# A fitted model's guesses for real and hypothetical materials (not first-principles results)

At the ML-r2SCAN with HSE06 band edges level, ScFe2 on AlN(10-10) (remark: this method failed a lab check) shows a Schottky barrier height for electrons of 2.7 eV.

According to ML-r2SCAN with HSE06 band edges, a film of NbCr2 on AlN(000-1) (remark: this method failed a lab check) has a Schottky barrier height for electrons of 1.9 eV.

According to ML-r2SCAN with HSE06 band edges, a film of Zr3Ir on O-terminated diamond(001) (remark: this method failed a lab check) has a Schottky barrier height for electrons of 3.3 eV.

At the ML-r2SCAN with HSE06 band edges level, a film of Pd5In3 on GaAs(110) (remark: this method failed a lab check) shows a Schottky barrier height for electrons of 0.7 eV.

According to ML-r2SCAN with HSE06 band edges, a film of Mg5Ga2 on GaN(0001) (remark: this method failed a lab check) has a Schottky barrier height for electrons of 0.9 eV.

At the ML-r2SCAN with HSE06 band edges level, Hf5Ga3 on BAs(001) (remark: this method failed a lab check) shows a Schottky barrier height for electrons of 1.1 eV.

According to ML-r2SCAN with HSE06 band edges, ScB12 on β-Ga2O3(010) (remark: this method failed a lab check) has a Schottky barrier height for electrons of 0.2 eV.

At the ML-r2SCAN with HSE06 band edges level, a film of ScNiSi on diamond(001) (remark: this method failed a lab check) shows a Schottky barrier height for electrons of 4.1 eV.

At the ML-r2SCAN with HSE06 band edges level, a film of ZrBi on 3C-SiC(110) (remark: this method failed a lab check) shows a Schottky barrier height for electrons of 0.4 eV.

At the ML-r2SCAN with HSE06 band edges level, a film of LaZn on AlGaN2(000-1) (remark: this method failed a lab check) shows a Schottky barrier height for electrons of 2.2 eV.

According to ML-r2SCAN with HSE06 band edges, YPb3 on 3C-SiC(110) (remark: this method failed a lab check) has a Schottky barrier height for electrons of 0.6 eV.

According to ML-r2SCAN with HSE06 band edges, a film of NbPtSi on InAs(110) (remark: this method failed a lab check) has a Schottky barrier height for electrons of -0.4 eV.

At the ML-r2SCAN with HSE06 band edges level, Pt2Sn3 on Ge(001) (remark: this method failed a lab check) shows a Schottky barrier height for electrons of 0.7 eV.

At the ML-r2SCAN with HSE06 band edges level, a film of Ti2Ga3 on BeTe(001) (remark: this method failed a lab check) shows a Schottky barrier height for electrons of 1.7 eV.

At the ML-r2SCAN with HSE06 band edges level, a film of Ta2Co on CdS(0001) (remark: this method failed a lab check) shows a Schottky barrier height for electrons of -0.2 eV.

At the ML-r2SCAN with HSE06 band edges level, a film of ErPt2 on AlN(10-10) (remark: this method failed a lab check; 4f levels left out) shows a Schottky barrier height for electrons of 3.1 eV.

At the ML-r2SCAN with HSE06 band edges level, a film of ScCo on Ge(001) (remark: this method failed a lab check) shows a Schottky barrier height for electrons of 0.3 eV.

At the ML-r2SCAN with HSE06 band edges level, a film of ZrRu on c-BN(110) (remark: this method failed a lab check) shows a Schottky barrier height for electrons of 2.9 eV.

According to ML-r2SCAN with HSE06 band edges, a film of ErS on Ge(001) (remark: this method failed a lab check; 4f levels left out) has a Schottky barrier height for electrons of 0.6 eV.

According to ML-r2SCAN with HSE06 band edges, a film of TiPdGe on In2AsP(110) (remark: this method failed a lab check) has a Schottky barrier height for electrons of -0.1 eV.

According to ML-r2SCAN with HSE06 band edges, a film of VIr3 on BeTe(110) (remark: this method failed a lab check) has a Schottky barrier height for electrons of 1.8 eV.

According to ML-r2SCAN with HSE06 band edges, a film of ErAs on Si(001), with interfacial Ge (remark: this method failed a lab check; 4f levels left out) has a Schottky barrier height for electrons of 0.3 eV.

According to ML-r2SCAN with HSE06 band edges, a film of NbN on AlGaSb2(110) (remark: this method failed a lab check) has a Schottky barrier height for electrons of 0.5 eV.

According to ML-r2SCAN with HSE06 band edges, a film of ReSi on 4H-SiC(000-1) (remark: this method failed a lab check) has a Schottky barrier height for electrons of 1.6 eV.